# ML estimates for materials that may not exist (not calculations)

1L-MoSi$_{2}$N$_{4}$ supported on NbSe$_{2}$ by ML-r²SCAN+rVV10 => unrelaxed work of separation W$_{sep}$ 0.3 J m⁻²
calcium beryllium telluride Ca$_{3}$BeTe$_{4}$ (P4/mmm) by ML-r²SCAN => electronic contribution to the dielectric constant from r2SCAN 6.4
largely disordered Zr$_{3}$Co/a-HfO$_{2}$ stack by ML-r²SCAN (remark: a learned potential made the glass; this method failed a lab check) => effective work function of the metal on the dielectric 3.5 eV
Gd$_{4}$ScInI$_{2}$O$_{8}$ (P-1), (010) slab by ML-r²SCAN+rVV10 => IP 6.0 eV
Pt$_{3}$AgSr$_{4}$ intermetallic (P6$_{3}$/mmc), (11-20) slab by ML-r²SCAN+rVV10 => surface energy σ 0.8 J m⁻²
Mg$_{2}$AlGaCu$_{2}$Pd$_{3}$ (P1) by ML-r²SCAN => plasma frequency ω$_{p}$ 6.0 eV
Br in the Cu matrix (T = 900 K) by ML-r²SCAN => free energy change per solute atom on segregation from the bulk to grain boundaries -1.1 eV
strontium lanthanum copper oxide Sr$_{3}$LaCu$_{2}$O$_{8}$ (Amm2) by ML-r²SCAN => bulk modulus B$_{0}$ 128 GPa
calcium beryllium oxide CaBeO$_{2}$ (Cm), (021) slab by ML-r²SCAN+U => surface energy σ 1.0 J m⁻²
Ti$_{4}$SiGeC$_{2}$ (P6$_{3}$/mmc) by ML-r²SCAN => plasma frequency ω$_{p}$ 4.3 eV
a-SiO$_{2}$/a-HfO$_{2}$ heterostructure with a ternary oxide interlayer of 50 cation% Ga and 50 cation% Rb by ML-r²SCAN (remark: a learned potential made the glass; this method failed a lab check; the HfO2 is largely crystalline) => shift in threshold voltage -1.01 V
lanthanum iron germanide LaFeGe (P4/nmm), (101) slab by ML-r²SCAN => workfunction 3.0 eV
film of hexagonal Hf$_{2}$S (0001) on cubic BP (111)B by ML-r²SCAN+rVV10 with HSE06 band edges (remark: this method failed a lab check) => electron barrier height 0.8 eV
glassy Nb$_{0.33}$Sn$_{0.06}$Se$_{0.61}$ by ML-r²SCAN with HSE06's shift (remark: a learned potential made the glass; this method failed a lab check) => predicted Tauc bandgap E$_{g}$ 1.7 eV
sodium indium chromium sulfide NaInCr$_{4}$S$_{8}$ (F-43m), (100) slab by ML-r²SCAN => IP 5.3 eV
CsLaGeSe$_{4}$ (P2$_{1}$), (100) slab by ML-r²SCAN+rVV10 => IP 4.4 eV
1L-MoSe$_{2}$ supported on RuAl (110) by ML-r²SCAN+rVV10 => unrelaxed work of separation W$_{sep}$ 1.4 J m⁻²
non-crystalline Fe$_{0.51}$Ga$_{0.12}$B$_{0.37}$ by ML-r²SCAN (remark: a learned potential made the glass; the modulus is about 15% above a fully relaxed glass's) => Young's modulus 191 GPa
BaAc2O4 (R3c) by ML-r²SCAN => average electron effective mass 0.5 m_e
Lu$_{3}$Si$_{5}$ contact on N-terminated diamond (001) by ML-r²SCAN with HSE06 band edges (remark: this method failed a lab check) => electron barrier height 3.3 eV
HfTiSb2 (Pmma), Ti and Hf on each other's sites, charge: 0 by ML-r²SCAN => antisite pair formation energy (nearby sites) 0.4 eV
Zn$_{6}$SnSeO$_{7}$ (P-1) by ML-HSE06 => predicted E$_{gap}$ 2.0 eV
junction between β-Al$_{0.25}$In$_{0.5}$Ga$_{1.25}$O$_{3}$ and β-Ga$_{1.75}$Al$_{0.25}$O$_{3}$, strained to β-Al$_{0.5}$Ga$_{1.5}$O$_{3}$ (−201) by an ML model of a dielectric-dependent hybrid + spin-orbit coupling (remark: this method failed a lab check) => conduction band lineup (second layer measured from the first layer) 0.3 eV
glassy Si–C–N (49 at.% Si, 35 at.% C and 16 at.% N, 2.489 g/cm3) by ML-r²SCAN+rVV10 (remark: a learned potential made the glass) => formation energy 0.0 eV atom⁻¹
Ba$_{2}$LaAgHf$_{4}$O$_{12}$ (Pm) by ML-r²SCAN => hole eff. mass 4 m_e
thallium bismuth telluride Tl$_{9}$BiTe$_{6}$ (I4/m) by ML-r²SCAN => static k value 78
Sr$_{6}$RhGa intermetallic (Amm2) by ML-r²SCAN => plasma frequency ω$_{p}$ 2.1 eV
yttrium rhodium arsenide YRh$_{5}$As$_{2}$ (Immm), interchange of one Y atom and one Rh atom, charge: 0 by ML-r²SCAN => antisite pair formation energy (nearby sites) 3.0 eV
amorphous Sr47Mg32Si13Ta8 oxide by an ML model of a learned potential => ρ 4.3 g/cm³
NaGa3FeAgSe7 (Pna21) by ML-HSE06 => static k value 9
K2PdTe (Cmcm) by ML-r²SCAN+rVV10 => shear modulus 10 GPa
strontium tantalum oxide Sr$_{4}$Ta$_{2}$O$_{9}$ (P6$_{3}$/m), point defect $\mathrm{F_{O}}$, under the most favorable growth conditions for the defect by ML-r²SCAN with HSE06 band edges (remark: further charges may be stable) => formation energy ΔE$_{f}$ with the Fermi level at the center of the bandgap -0.3 eV